Surrogate-model predictions

* monoclinic HfO2 (space group P21/c), Li_i interstitial beside tungsten on the hafnium site: estimated HSE06 binding energy (positive if they attract) (between neutral defects) 1.06 eV
* wurtzite GaN, S on N's site next to a vacancy of N: ML-estimated HSE06 binding energy (positive if they attract) (S_N(+1) + v_N(+1) → S_N–v_N(+2)) -0.25 eV
* sapphire (Al2O3), C on the Al sublattice immediately neighbouring Re occupying one Al site: ML-predicted HSE06 binding energy for C_Al(+1) + Re_Al(+4) → C_Al–Re_Al(+5) -0.29 eV
* 4H-SiC, nearest-neighbour pair of an extra Co atom between lattice sites and P at a site normally held by Si: ML-HSE06 binding energy (positive if they attract) (P_Si(+1) + Co_i(0) → P_Si–Co_i(+1)) 0.2 eV
* monoclinic ZrO2 (space group P21/c), interstitial F next to W at a site normally held by Zr: ML-predicted HSE06 binding energy (positive if they attract) (W_Zr(+2) + F_i(-1) → W_Zr–F_i(+1)) 0.63 eV